Estimated by a model fitted to DFT

With surrogate r²SCAN+rVV10, we obtain for I-42d CdSnAs2(100) with a Fm-3m ZrC(100) overlayer (remark: this method failed a lab check: work of separation) a work of separation of 1.16 J/m².
Calculations on I4_1/amd Zr9S2(001) with a P6_3/mmc Tc(0001) overlayer with surrogate r²SCAN+rVV10 yield a work of separation of 4.16 J/m².
Calculations on P3_121 IrGe4(10-11) with a P6_3/mmc Dy(0001) overlayer with surrogate r²SCAN+rVV10 yield a work of separation of 3.08 J/m².
Calculations on Cmcm ScGe2(010) on P42/nmc ZrO2(100) with surrogate r²SCAN+rVV10 (remark: this method failed a lab check: work of separation) yield a work of separation of 1.56 J/m².